Estimates, from a fitted model

For each compound: ML-estimated compression modulus [gigapascals]; ML-estimated θ_D [kelvins]
Sc3TaC4: 200 665
Fe1.5Mg0.5SiO4: 140 573
Rb6Fe2O5: 35 207
GdTeN3: 76 294
ScIr3: 250 324
Cr2MgSe4: 74 266
B4PdO7: 180 803
K2LiVS4: 20 225
V0.873Ni0.097Sb2: 90 262
KSb3: 16 157
Rb14Sn3IrO15: 38 215
MgTlCoF5: 57 322
Dy2Ge2S7: 52 271
Sr2Se: 34 210
NaAlS2: 34 315
SSnZr: 110 358
NH4V4O6Br [P6/mmm]: 77 433
Ga2V: 110 409
Ni2Fe5: 120 399
Li9P4: 38 568
ScYIr2O7: 200 409
SiTe8Mo6: 42 172
Cs3AlH6 [R-3]: 14 189
BaNaF3: 55 352
ScMo2: 170 352
P5N6: 80 593
SrFe0.83Cu0.17Sb2: 53 237
CaCr1.5Sc0.5O4: 180 631
CdGe [F-43m]: 54 192
NdAlS3: 90 355
Mg0.539Ta3Se0.06Te3.94: 58 186
AsAgN2: 130 371